# Learned estimates of DFT results for possibly hypothetical materials

ML-HSE06 with spin–orbit coupling run on Zn0.8125Mg0.1875Se0.4375Te0.5625/Al0.5Ga0.5As on InP(001) (remark: this method failed a lab check) finished: hole barrier from the first layer into the second layer = -0.31 eV